# Machine-learning estimates

[ML-r2SCAN] GeAu2 (space group Imma): vibrational free energy at 50 K = 15.0 meV/atom
[ML-r2SCAN] CaB2S4 (space group Cc): vibrational free energy at 50 K = 66.2 meV/atom
[ML-r2SCAN] barium lanthanum gallium oxide Ba5La3Ga4O16 (space group P1): vibrational free energy at 50 K = 48.3 meV/atom
[ML-r2SCAN] gold gallium selenide AuGaSe2 (space group P4_2/m): vibrational free energy at 50 K = 23.5 meV/atom